Compound & Symmetry & Case & Functional & Result \\
\hline
Gd4SiSn3Te4O10 & I4/mmm & at 300 K & ML-r²SCAN+rVV10 & isotopically pure lattice thermal conductivity 2.0 W/m·K \\
CaAlO2 & R-3m & at 300 K & ML-r²SCAN & isotopically pure lattice thermal conductivity 17 W/m·K \\
yttrium sodium scandium oxide YNa$_{2}$ScO$_{4}$ & P$\bar{3}$m1 & T/K = 300 & ML-r²SCAN & isotopically pure lattice thermal conductivity 7 W/m·K \\
erbium tungsten oxide Er$_{2}$W$_{3}$O$_{12}$ & C2/c & T/K = 300 & ML-r²SCAN & isotopically pure lattice thermal conductivity 1.9 W/m·K \\
rubidium magnesium arsenide Rb$_{4}$MgAs$_{2}$ & R$\bar{3}$m & T/K = 300 & ML-r²SCAN+rVV10 & isotopically pure lattice thermal conductivity 0.8 W/m·K \\
W3TeO12 & P1 & - & ML-r²SCAN & average LTC at room temperature excluding isotope scattering, from r2SCAN Boltzmann transport calculations 11 W/m·K \\
calcium lanthanum aluminum oxide CaLaAlO$_{4}$ & P2$_{1}$2$_{1}$2$_{1}$ & T/K = 300 & ML-r²SCAN & isotopically pure lattice thermal conductivity 2.7 W/m·K \\
Hf5Sc4GeO18 & P1 & at 300 K & ML-r²SCAN & isotopically pure lattice thermal conductivity 3 W/m·K \\